# Neural-network predictions for real and hypothetical materials

According to ML-r2SCAN+rVV10, Cs2PtCl4 in I4/mmm has a hole eff. mass (ab plane) of 15 m_0.

According to ML-r2SCAN+rVV10 and r2SCAN, tetragonal Ga2Si3Se2O13 in P4mm, #99 has a Fröhlich polaron coupling constant for holes of 6.

At the ML-r2SCAN+U level, orthorhombic Ba4CoTaO8 in Cmmm, #65 (evaluated at temperature T = 300 K) shows a mode-heat-capacity-weighted average anharmonic linewidth as a percentage of frequency of 2.4.

According to ML-DFT-r2SCAN, HfNiAs2 in P4/nmm (remark: probably metallic, and in good metals electrons carry most of the heat) has a κ_min of 0.8 W m-1 K-1.

At the ML-DFT-r2SCAN level, tetragonal Ni2RhPt4Cu in P4mm, #99 shows a SOC-corrected formation energy of -0.1 eV per atom.

At the ML-r2SCAN+U level, orthorhombic CdFeInSiO6 in Pmn21, #31 shows a V/N of 12 Å3/atom.

At the ML-DFT-r2SCAN level, Ca2MgZn4Rh3 in C2/m shows an interband imaginary permittivity ε″ at 3 eV of 10.

According to ML-DFT-r2SCAN, tetragonal HfPd2Ga in I4/mmm, #139 has a reflectivity for light of wavelength 633 nm of 52 %.